Learned estimates of DFT results for known or invented materials:

When the GaAs1−xSbx (x = 0.1875)/GaAs1−xSbx (x = 0.3125) interface, strained to GaAs (110) is calculated with ML-HSE06 + SOC (remark: this method failed a lab check), the hole barrier from the first layer into the second is -0.18 eV.